Estimated by a model fitted to DFT

When Fm-3m ZrN(100) on Fm-3m GeTe(100) is calculated with ML-estimated r2SCAN+rVV10 (remark: this method failed a lab check: work of separation), the work of separation is 1.06 J/m².
We ran ML-estimated r2SCAN+rVV10 on Ir₂Si(001) [Pnma] grown on barium tritelluride (001) [P4̄2₁m] (remark: this method failed a lab check: work of separation) and found that its work of separation is 1.96 J/m².
When platinum(110) [Fm3̄m] grown on potassium chloride (110) [Fm3̄m] is calculated with ML-estimated r2SCAN+rVV10 (remark: this method failed a lab check: work of separation), the work of separation is 0.64 J/m².
We ran ML-estimated r2SCAN+rVV10 on Sc₅Si₃(0001) [P6₃/mcm] grown on BaAgP(0001) [P6₃/mmc] (remark: this method failed a lab check: work of separation) and found that its work of separation is 1.69 J/m².
When the zirconium(0001)/yttrium disilicate (110) interface is calculated with ML-estimated r2SCAN+rVV10 (remark: this method failed a lab check: a work of adhesion's change between two substrates), the work of separation is 1.68 J/m².
We ran ML-estimated r2SCAN+rVV10 on Zr₅Si₃(0001) [P6₃/mcm] grown on Sr₂PdO₃(001) [Immm] (remark: this method failed a lab check: work of separation) and found that its work of separation is 1.92 J/m².
We ran ML-estimated r2SCAN+rVV10 on AlTi₄N₃(0001) [P6₃/mmc] grown on LaMg₃(100) [Fm3̄m] and found that its work of separation is 2.37 J/m².
When LaRu₂(100) [Fd3̄m] grown on rhodium(III) oxide (100) [Pbcn] is calculated with ML-estimated r2SCAN+rVV10 (remark: this method failed a lab check: work of separation), the work of separation is 3.74 J/m².
We ran ML-estimated r2SCAN+rVV10 on Cmcm FeAl6(100) on Fd-3m LaMg2(110) and found that its work of separation is 2.43 J/m².
When nickel monoaluminide (110) [Pm3̄m] grown on copper gallium oxide (112̄0) [R3̄m] is calculated with ML-estimated r2SCAN+rVV10 (remark: this method failed a lab check: work of separation), the work of separation is 1.88 J/m².
We ran ML-estimated r2SCAN+rVV10 on Fm-3m TiC(100) on F-43m TmNiSb(100) (remark: this method failed a lab check: work of separation) and found that its work of separation is 1.97 J/m².
When Si₂CN₄(100) [Aea2] grown on lithium cobalt oxide (0001) [R3̄m] is calculated with ML-estimated r2SCAN+rVV10, the work of separation is 0.5 J/m².